Values estimated by a neural network for materials that may not exist.

crystal  method  remark  estimated Tauc gap [eV]
amorphous Te85Mg6Se6Sb3  ML-r2SCAN with HSE06's shift  a learned potential made the glass; this method failed a lab check  0.55
amorphous Te48Sb35Ge17  ML-r2SCAN with HSE06's shift  a learned potential made the glass; this method failed a lab check  0.47
amorphous Y2O3-Al2O3-HfO2 (29.9 mol% Al2O3 and 13.1 mol% HfO2, balance Y2O3)  ML-r2SCAN with HSE06's shift  a learned potential made the glass; this method failed a lab check  5.56
amorphous In22Ge25Se53  ML-r2SCAN with HSE06's shift  a learned potential made the glass; this method failed a lab check  0.84